- Mg3Sn7 (space group C2/m), (010) surface: ML-DFT-r2SCAN E_surf 0.39 J m⁻²
- Na12Al5Ge7H41 (space group Pm), (110) surface: ML-DFT-r2SCAN E_surf 0.25 J m⁻²
- tetragonal Mo5Sb3 (space group I4/mcm, tetragonal), (112) slab: ML-DFT-r2SCAN workfunction 4.21 eV
- Sb(0001) on scheelite-type LiYF4(101): ML-r²SCAN+rVV10 with HSE06 band edges barrier height ΦBn 4.47 eV
- glassy Hf0.58B0.28Sr0.14O1.29N0.28: ML-r²SCAN with HSE06's shift (remark: a learned potential made the glass; this method failed a lab check) estimated optical band gap Eg from the Tauc plot 4.32 eV
- LaOs2 on 4H-SiC(000-1): ML-r²SCAN with HSE06 band edges (remark: this method failed a lab check) barrier height ΦBn 1.54 eV
- tetragonal CuErSb2 (space group P4/nmm, tetragonal), (102) slab: ML-RPBE E_ads(H) from RPBE -0.05 eV
- rhombohedral Pd3Pt (space group R-3m, rhombohedral): ML-DFT-r2SCAN E_f -0.01 eV per atom
- monoclinic Ge4Ir2Pt (space group C2/m, monoclinic): ML-DFT-r2SCAN modulus of elasticity in shear 66 GPa
- monoclinic AlGa2InO6 (space group C2/c, monoclinic), Li interstitial: an ML model of the study of a defect (r²SCAN, against HSE06's band edges) (remark: further charges may be stable) mid-gap defect formation energy in the most favourable chemical-potential limit 0.21 eV
- monoclinic Hg2MgS3 (space group Cc, monoclinic), (010) slab, from the bulk band edges: ML-DFT-r2SCAN E_vac − E_VBM 6.24 eV
- tetragonal Ca2Cd5Mg3Po5S5 (space group I4/mmm, tetragonal): ML-DFT-r2SCAN modulus of elasticity in shear 22.2 GPa
- Pd(111) on Li-terminated γ-LiAlO2-type LiAlO2(101): ML-r²SCAN+rVV10 with HSE06 band edges barrier height ΦBn 3.38 eV
- cubic CaO4Rh2 (space group Fd-3m, cubic): ML-DFT-r2SCAN estimated band gap Eg 1.53 eV
- triclinic MgO5Si2 (space group P-1, triclinic), (001) slab: ML-DFT-r2SCAN E_vac − E_VBM 7.24 eV
- Li6Si2O7 (space group R-3): ML-DFT-r2SCAN static dielectric constant ε0 6.6